As discussed, the ML-estimated lattice parameter c of Zr2MnB2Ir5 (P4/mbm, no. 127) is 0.3517 nm. Example 2.3. P4/mbm Ge5Re3Au8 has an ML-estimated c lattice parameter of 5.45 Angstrom. Ge2MgNd5 [I4/mcm, no. 140] is characterized by an ML-estimated lattice constant c of 6.08 Å.